Estimates, from a fitted model

# ML-estimated elastic constant C12 [GPa]; ML-estimated hardness [gigapascals]; ML-estimated enthalpy of formation from the elements [eV/atom]
CoPbBr2O7: 34.0, 2.59, -0.53
PtNiCr: 150, 2.90, -0.15
Mo₄.₄Re₀.₆Ge₃: 162, 8.2, -0.17
Ir₀.₈Rh₀.₂: 230, 1.84, 0.00
V₂.₁Mo₀.₉Si: 143, 13.1, -0.49
Lu₁₀Ni₁.₆₂Al₂.₃₈: 41.9, 3.99, -0.35
HgCrO₄: 35.9, 2.78, -1.23
MnPO₄: 57, 8.8, -2.34
BaTe₂Se₂: 18.6, 1.12, -0.97
Mn1.887Cu0.113O3: 103, 9.5, -1.97
Ca₂BaF₆ (space group I4/mmm): 39.7, 1.69, -4.22
Cd₂.₂₃₅₆Cu₀.₁₉₄₄Fe₀.₄₇Ca₀.₁₂Al₁.₉₈Si₃O₁₂: 114, 10.3, -2.74
Pb0.95Si0.05: 36.2, 0.364, 0.02
BiAgCs₂F₆: 34.8, 1.71, -2.38
Zr₂Tb₂Se₇: 40.2, 3.01, -1.79
Ge5SiB2 (space group I4/mcm): 52, 8.5, 0.06
HgCr₃: 71, 4.11, 0.17
Au₃Sr: 64, 2.22, -0.50
Mn₀.₆Zn₀.₄PbO₃: 90, 6.0, -1.51
TlSmO₂: 57, 3.40, -2.53
ordered Cs₂.₅Rb₀.₅PtF₇: 17.2, 1.51, -2.46
CrCaC: 41.7, 6.6, -0.24
YbAsS₄: 11.9, 2.18, -0.92
TiW₂O₈: 74, 5.2, -2.46
TmP: 27.3, 6.8, -1.74
Ca₂O: 28.6, 2.29, -2.14
Sn₅V₂: 35.9, 2.66, -0.08
Hf(TeO4)2: 75, 9.4, -1.81
Ti0.51V0.49 (space group Im-3m): 105, 2.78, -0.03
Mn3Co2(SiO4)3: 101, 9.3, -2.43
BaH₆Cl₂O₉: 17.1, 1.03, -0.86
YAgH4: 43.0, 2.80, -0.34